Output of a DFT surrogate for materials that may not exist:

We ran ML-r2SCAN+rVV10 on amorphous Zr11Se89 (remark: a learned potential made the glass) and found that its Young's modulus is 15.2 GPa. When CsHf₉N₁₂ [P31m] is calculated with ML-r2SCAN, quasi-harmonic to first order, the mean linear thermal expansion at 300 K by r2SCAN is 7.7 10⁻⁶/K. We ran ML-DFT-r2SCAN on Gd3LuTa12O36 [Cm] and found that its predicted band gap is 3.83 eV. When a (0 0 1)-oriented surface of NaDy(CO₃)₂ [C2/c] (from the bulk band edges) is calculated with ML-DFT-r2SCAN (remark: 4f levels left out), the ionization potential is 7.23 eV.